Estimates from a network trained on simulations for known or invented materials (not first-principles results)

- Ni₈RhIr₂ (C2/m, no. 12), Rh–Ir antisite pair, charge: 0: ML-DFT-r2SCAN formation energy of a close antisite pair -0.30 eV
- NaLi2AsS4 (I-42m), Na and Li on each other's sites, charge: 0: ML-r2SCAN+rVV10 formation energy of a close antisite pair 0.42 eV
- Zn₂V₂O₇ (zinc pyrovanadate) (C2/c, no. 15), V–Zn antisite pair, charge: 0: ML-DFT-r2SCAN formation energy of a close antisite pair 2.77 eV
- BaYB₁₂ (P4/mmm, no. 123), Y–B antisite pair, charge: 0: ML-DFT-r2SCAN formation energy of a close antisite pair 8.70 eV
- ScPdP (Pnma, no. 62), Pd–Sc antisite pair, charge: 0: ML-DFT-r2SCAN formation energy of a close antisite pair 3.14 eV
- SrCaZnF₆ (P3̄1c, no. 163), Ca–Zn antisite pair, charge: 0: ML-r2SCAN+U formation energy of a close antisite pair 0.24 eV
- ordered Ga₀.₈₇₅Al₀.₁₂₅P (F4̄3m, no. 216), Al–Ga antisite pair, charge: 0: ML-r2SCAN+rVV10 formation energy of a close antisite pair -0.03 eV
- Li₂ZnSnN₄ (Pmn2₁, no. 31), Li–Zn antisite pair, charge: 0: ML-DFT-r2SCAN formation energy of a close antisite pair 0.49 eV
- Rb₂CoPdO₄ (Amm2, no. 38), Pd–Co antisite pair, charge: 0: ML-r2SCAN+U formation energy of a close antisite pair 1.30 eV
- CaSi₂ (calcium disilicide) (P3̄m1, no. 164), Si–Ca antisite pair, charge: 0: ML-DFT-r2SCAN formation energy of a close antisite pair 3.62 eV
- Cr₅P₃ (I4/mcm, no. 140), P–Cr antisite pair, charge: 0: ML-DFT-r2SCAN formation energy of a close antisite pair 3.08 eV
- Zn₃Cu₄AsS₄O₄ (Imma, no. 74), As–Cu antisite pair, charge: 0: ML-DFT-r2SCAN formation energy of a close antisite pair 1.47 eV